Estimates for ideal, clean interfaces

CoGa(110) covered by WN(10-10)
functional: ML-r2SCAN+rVV10
work of separation: 1.7 J/m2

PrMg2(111) covered by CaTi2O4(021)
functional: ML-r2SCAN+rVV10
work of separation: 2.6 J/m2